These calculated values have been blurred a little, so none is exact

baddeleyite-type HfO2, F_i defect adjacent to the C_O substitutional defect by approximate HSE06 (remark: C_O–F_i can rearrange into a lower defect; F_i can rearrange into a lower defect) → binding energy of the pair in charge state 0 1.62 eV
diamond cubic Si, Al_Si-Se_Si pair by approximate HSE06 → transition level above valence band (+1/0) 1.25 eV
wurtzite GaN, first-neighbour pair formed by Mg occupying one Ga site and As at a site normally held by N by approximate HSE06 (remark: As_N–Mg_Ga can rearrange into a lower defect) → binding energy (positive if they attract) (between neutral defects) 1.3 eV
4H-SiC, missing C atom paired with a vacant Si site by approximate HSE06 (remark: v_Si can rearrange into a lower defect) → binding energy, neutral complex from neutral partners 4.5 eV